Estimated by a model fitted to DFT

Calculations on Al on Si's site next to As on O's site in Si2N2O (Cmc21) with ML-predicted HSE06 (remark: shallow levels aren't counted) yield a (0/-) CTL below the CBM of 4.31 eV.
Calculations on interstitial C diffusion in indium(III) phosphide (q = -2) with ML-estimated r²SCAN yield a migration barrier of 1.24 eV.
Calculations on I on O's site next to interstitial N in monoclinic HfO2 (P21/c) with ML-predicted HSE06 yield an association energy (I_O^{•} + N_i^{•} ⇌ (I_O-N_i)^{••}, isolated defects minus complex) of 0.32 eV.
Calculations on a Fe–As defect pair (Fe_Al–As_N) in aluminum nitride with ML-predicted HSE06 yield an association energy (As_N^{×} + Fe_Al^{×} ⇌ (As_N-Fe_Al)^{×}, isolated defects minus complex) of 0.54 eV.